1. LaGaO₃ (120) covered by NiAl (110): ML-r²SCAN+rVV10 with HSE06 band edges Schottky barrier Φn 2.13 eV